Estimates, from a fitted model

# ML-estimated bandgap [eV]
AlCu2.91Ag0.09S3 (aluminum copper silver sulfide) 2.21
Ag4Ge7S16 2.48
Sr3CdON2 1.62
Cd0.8519Hg0.0741Al0.066Te1.008 1.32
Cu0.2Hg0.8Te 0.32
BaY2Pt0.25Mn0.75O5 2.27
Li4TiTeSO10 3.73
CsCrP2O7 3.20